Estimates, from a fitted model

ML-estimated bandgap [eV]:
Ag0.9Tl0.1I: 2.24
YbGa6AgTe9Se2: 0.88
Nd2ScNb0.9Sb0.1O7: 3.77
SrCrSe2O8: 3.00
PbSn0.6Ti0.4O3: 3.26
Cu1 S3 Sc1 Sn1: 1.25
O8 Pd3 Ta2: 1.88
Cu2 Hf1 Mn1 O4: 2.83
TlScP1.92Ba0.08S7: 2.36
Cs2Sn3C3O9F2 [P63/mmc]: 3.89
Se3 Si2 Te1: 1.91
CsReSO3: 3.03
GeS0.26Se0.74: 1.27
Rb1 Se2 Tm1: 3.19
Ir2F5.5I0.5: 2.04
TiFe0.8Ni0.2O3 [#148]: 1.49